Neural-network predictions for known or invented materials

[ML-DFT-r2SCAN] CeY5TaN8 [Immm, no. 71]: electronic permittivity = 9.7
[ML-r²SCAN and r²SCAN+rVV10] Rb3TlSn4Te3S12 [P-1, no. 2]: electronic permittivity = 5.77
[ML-DFT-HSE06] HfTiRh2Bi2 [Pm, no. 6]: electronic permittivity = 17.4
[ML-DFT-HSE06] MnNbAlO6 [Pbcn, no. 60]: electronic permittivity = 5.58
[ML-DFT-r2SCAN] SnRu2Se6 [P1, no. 1]: electronic permittivity = 15.3
[ML-DFT-HSE06] Sr2SiTe2S2 [P21/m, no. 11]: electronic permittivity = 5.68
[ML-DFT-HSE06] calcium nitride fluoride (Ca2NF) [I41/amd, no. 141]: electronic permittivity = 3.89
[ML-DFT-r2SCAN] PbCdS2 [R-3m, no. 166]: electronic permittivity by r2SCAN = 10.3
[ML-DFT-HSE06] magnesium metastannate (MgSnO3) [R-3, no. 148]: electronic permittivity = 3.46
[ML-DFT-HSE06] ZnInGaSe2Te2 [P-1, no. 2]: electronic permittivity = 7.31
[ML-DFT-HSE06] Be15CrO16 [Cm, no. 8]: electronic permittivity = 3.04
[ML-DFT-r2SCAN] NaCaTlO4 [P4122, no. 91]: electronic permittivity by r2SCAN = 3.81
[ML-DFT-r2SCAN] Li5NpN4 [Immm, no. 71]: electronic permittivity by r2SCAN = 7.11
[ML-r²SCAN and r²SCAN+rVV10] K8Mn8Ru3Pt [P21/c, no. 14]: electronic permittivity = 8.2
[ML-HSE06, on the structure from r²SCAN+U] Mn5TiO12 [C2/m]: electronic permittivity = 6.21
[ML-r²SCAN0] BaMnO3 [P63/mmc]: electronic permittivity = 4.65
[ML-DFT-HSE06] OsTe15O48 [R-3, no. 148]: electronic permittivity = 4.50
[ML-DFT-HSE06] CrMoO3 [R-3, no. 148]: electronic permittivity = 6.31
[ML-DFT-HSE06] lead tetrafluoride (PbF4) [Fdd2, no. 43]: electronic permittivity = 2.66
[ML-DFT-r2SCAN] BeAl2CdTe2P2 [P-1, no. 2]: electronic permittivity by r2SCAN = 7.63
[ML-DFT-r2SCAN] KTlGeSeS2 [P-1, no. 2]: electronic permittivity by r2SCAN = 5.20
[ML-DFT-HSE06] silver gallium diselenide (AgGaSe2) [Pna21, no. 33]: electronic permittivity = 6.83
[ML-PBEsol+U] Ca3V2SO7 [P21/c, no. 14]: electronic permittivity = 3.90
[ML-DFT-r2SCAN] Li5O4F2 [Ama2, no. 40]: electronic permittivity by r2SCAN = 2.37